{"formula": "Ni2Mg9", "sg": "C2/m, No. 12", "xc": "ML-r2SCAN+rVV10", "cohesive energy of the solid [eV/atom]": 2.41}
{"formula": "Sc2ZnAl", "sg": "P4/mmm, No. 123", "xc": "ML-r2SCAN", "cohesive energy of the solid [eV/atom]": 3.72}